Surrogate-model predictions

Within estimated HSE06, a complex of a substitutional Fe impurity at the Hf site and a substitutional Sn impurity at the Hf site (Fe(Hf)–Sn(Hf)) in baddeleyite-type hafnium(IV) oxide is found to have a binding energy (Fe(Hf) (q = -2) + Sn(Hf) (q = 0) ⇌ (Fe(Hf)–Sn(Hf)) (q = -2), > 0 is attractive) of 0.08 eV.